Machine-learning estimates, not calculations

Compound	Case	Functional	Eb ((Y_Hf-v_Hf)¹⁻ formed from Y_Hf¹⁻ + v_Hf⁰, positive if bound) [eV]
monoclinic HfO₂	yttrium–vacancy complex (Y_Hf–v_Hf)	surrogate HSE06	0.32